Estimates for ideal, clean interfaces

Compound	Method	Remark	W_sep [J/m²]
Ni(111) on rutile-type GeO₂(110)	ML-predicted r2SCAN+rVV10	this method failed a lab check: a work of adhesion's change between two substrates	1.49